# Learned estimates of DFT results for materials that may not exist

ML-r²SCAN+rVV10 gives CrB-structured YSi (010) with a Cu₃Au (111) overlayer (remark: this method failed a lab check) an interface separation energy of 2.4 J m⁻².